ML estimates

Within ML-r2SCAN+U, Co2SiO4 (Pnma, #62) is found to have a F_vib(200 K) of 69 meV/atom.
Within ML-r2SCAN, YRh2Zn10 (Fmmm, #69) is found to have a Young's modulus (Y) of 120 GPa.
PrTi2In20 (Fd-3m, #227) was studied in ML-r2SCAN, where its longitudinal wave velocity equals 3.5 km/s.
Within ML-r2SCAN shifted to the HSE06 gap, Ba6Ca7F26 (Immm, #71) is found to have an Abbe number (ν_d) of 98.
Within ML-r2SCAN+rVV10, ordered Li0.5Na0.5TlCl4 (I-4, #82) is found to have an in-plane (ab) hole effective mass of 5 mₑ.
Mg3Mn2V4Ni2O20 (P4/mbm, #127) was studied in ML-r2SCAN+U, where its F_vib(298 K) equals 53 meV/atom.
Ni4Ru2MoGa (R-3m) was studied in ML-r2SCAN, where its ρ_0λ product equals 13 ×10⁻¹⁶ Ω m².
Within ML-r2SCAN, VBrPt6 (P4/mmm) is found to have a shear sound velocity of 1.7 km/s.
A phosphorus-on-sulfur substitution (P_S) in Cs2Zn3S4 (Ibam, #72) was studied in ML-r2SCAN, against HSE06's band edges, where its deepest defect level measured from the nearest band edge equals 1.6 eV.
Mn2Mo3S8 (P63mc) was studied in ML-r2SCAN, where its energy by which FM order is favored over the best competing order equals -37 meV per magnetic atom.
Within ML-r2SCAN shifted to the HSE06 gap, MoCa2O5 (Cmcm, #63) is found to have a double refraction for 589 nm light of 0.11.
Within ML-r2SCAN, La2Ag2O2SeTe (P4mm, #99) is found to have an energy-harvesting figure of merit FOM_max of 0.0 GPa.
ReMnRh6 (P4/mmm, #123) was studied in ML-r2SCAN, where its Young's modulus (Y) equals 390 GPa.
Mn3ZnC2 (P6_3/mmc, #194) was studied in ML-r2SCAN, where its 400–700 nm absorption cross section per volume of a sphere in water in the small-particle limit equals 15 μm²/μm³.
Ba8Sr2Mg (C2/m, #12) was studied in ML-r2SCAN, where its daylight transmittance of a 10 nm film equals 51 %.
RaAl2Te4 (Cccm, #66) was studied in ML-r2SCAN+rVV10 shifted to the HSE06 gap, where its ideal solar cell efficiency for a 0.5 μm thick absorber with direct absorption only equals 3 %.